Neural-network predictions for real and hypothetical materials (not simulated directly)

Calculations on the triclinic Tb₃HoCu₄Ni₄ (111) surface (space group P-1, #2) with ML-DFT (r2SCAN) yield a vacuum work function of 3.3 eV.